{"formula": "Hf-Fe compound Hf6Fe23", "sg": "Fm-3m", "xc": "ML-r2SCAN+rVV10", "shear modulus [GPa]": 90}
{"formula": "GeMoS2", "sg": "P-1", "xc": "ML-DFT-r2SCAN", "shear modulus [GPa]": 37}
{"formula": "barium nitride (Ba3N)", "sg": "Im-3", "xc": "ML-DFT-r2SCAN", "shear modulus [GPa]": 6}
{"formula": "titanium manganese silicide (Ti3Mn4Si4)", "sg": "Immm", "xc": "ML-DFT-r2SCAN", "shear modulus [GPa]": 90}
{"formula": "Ru-Rh compound Ru5Rh", "sg": "Cm", "xc": "ML-DFT-PBEsol", "shear modulus [GPa]": 201}
{"formula": "titanium tantalum boride (TiTaB4)", "sg": "I-4m2", "xc": "ML-DFT-r2SCAN", "shear modulus [GPa]": 249}
{"formula": "K3CuP2S7", "sg": "P21/c", "xc": "ML-r2SCAN+rVV10", "shear modulus [GPa]": 10}
{"formula": "Mg-Sc-Au compound MgSc4Au5", "sg": "P4/mmm", "xc": "ML-DFT-r2SCAN", "shear modulus [GPa]": 39}